Estimates, from a fitted model

Columns: ML-estimated bandgap [eV]; ML-estimated melting point [K]; ML-estimated highest phonon frequency [cm-1]
O7 Ru1 S1 Sb2 Sr5: 1.5 1600 701
Nb4 Ni1 O8 (P6₃/mmc): 0.52 1800 750
H2 Mg1 O9 Tb2 Ti2: 3.6 1500 1726
As4 Rb3 S16 Sm3 (P1̄): 2.3 1000 443
In₈S₃.₉₆Te₁₁.₀₄: 1.2 920 278
Ge₀.₄₉₈₅Sn₀.₄₉₈₅Se: 1.0 870 216
Te₀.₀₈CdS₀.₉₂: 2.2 1600 297
AgAsS1.9Se0.1: 2.0 710 380